These calculated values have been blurred a little, so none is exact.

The valence offset (film less substrate) for a hexagonal molybdenum ditelluride (0001)/tin selenide (010) (Cmcm) heterostructure, according to approximate r²SCAN+rVV10 with HSE06 band edges, is -1.03 eV.
According to approximate r2SCAN meta-GGA, the vacancy formation energy for the Pt–vacancy pair moving on the Ni sublattice in Ni equals about 1.57 eV.
When H migration by the interstitial mechanism in Si2N2O (Cmc21, orthorhombic, charge +1) is treated with approximate r2SCAN meta-GGA, the upper bound on the migration barrier (within the (1 0 0) plane) is about 1.61 eV.
For a H_{i}-V_{Si} pair in sinoite (N2OSi2) (remark: the host may rearrange around v_Si–H_i(-1)), the transition level above valence band (-1/-2) at the approximate r2SCAN meta-GGA level of theory is 2.3 eV.
Approximate HSE06 hybrid DFT migration barrier (within the (0 0 1) plane) for In migration by the interstitial mechanism in WS2 (P63/mmc, bulk 2H, charge +1) (remark: r2SCAN's barrier changed by -0.28 eV from the smaller supercell to the larger, so it may not be converged in the cell's size): 1.46 eV.
In this work, the energy relative to the main interface site (as an interstitial, in the interior of Si) for F (interstitial) at the boundary between the GaP layer and the underlying Si(001) (1.69×10¹⁴ atoms/cm²) at the approximate r2SCAN meta-GGA level is about 0.48 eV.
Here the migration barrier (in all three dimensions) for the Ta–vacancy pair moving on the Au sublattice in Au is given by approximate r2SCAN meta-GGA as about 2.12 eV.
Applied to migration of the S interstitial in BeO (P6_3mc, wurtzite, 2+ charge state), approximate r2SCAN meta-GGA gives the upper bound on the migration barrier (within the (0 0 1) plane) as about 0.98 eV.
Approximate r²SCAN with HSE06 band edges | Ni3Cr on amorphous HfO2 (remark: a learned potential made the glass; doubtful) | hole barrier | 3.58 eV
In approximate r2SCAN meta-GGA, the upper bound on the migration barrier (in all three dimensions) associated with Zr migration by the interstitial mechanism in GaN (P63mc, wurtzite, charge +4) (remark: In r2SCAN a form with the displaced host atom further from the guest, or the host further rearranged, lies up to 0.2 eV below the lowest compact form) is 2.24 eV.
Approximate r²SCAN+rVV10 with HSE06 band edges | a cubic strontium sulfide (100)/hexagonal boron nitride (0001) heterostructure | valence offset (film less substrate) | 2.00 eV
The approximate HSE06 with spin–orbit coupling segregation energy from the bulk for the phosphorus dopant replacing silicon at site 2 of atomic plane 4 (coordinated by 4 Si) at the interface between silicon and amorphous Co0.50Si0.50, sample 1 is -0.74 eV.
Estimated transition level above valence band (+4/+3) for a Ti_{Al}-C_{O} pair in alpha-Al2O3 (remark: C_O–Ti_Al(+4) may not be converged) (approximate HSE06 hybrid DFT): 1.58 eV.
As for a trigonal tellurium(10-10)/indium monoselenide (0001) (P6_3/mmc) heterostructure, the conduction offset (film less substrate) with approximate r²SCAN+rVV10 with HSE06 band edges comes out at about 0.14 eV.
For migration of the La interstitial in Al5O12Y3 (Ia-3d, garnet, 3+ charge state) (remark: r2SCAN's barrier changed by -0.34 eV from the smaller supercell to the larger, so it may not be converged in the cell's size; In r2SCAN a form with the displaced host atom further from the guest, or the host further rearranged, lies up to 0.4 eV below the lowest compact form), approximate HSE06 hybrid DFT gives the migration barrier (in all three dimensions) as about 1.47 eV.
Turning to the a-HfO2–crystalline Zr3TiN4 interface, interfacial oxygen 7 nm⁻² (remark: a learned potential made the glass), the approximate r2SCAN meta-GGA unrelaxed work of separation amounts to about 5.11 J/m².
The short answer is that the approximate r2SCAN meta-GGA free energy of segregation to grain boundaries for iridium containing dissolved cobalt at 500 kelvin is 0.0 eV.
